Neural-network predictions for materials that may not exist.

a-Al$_2$O$_3$ with a HfRe overlayer by ML-r2SCAN (remark: a learned potential made the glass; this method failed a lab check) → effective gate work function φ$_m$,eff 3.7 eV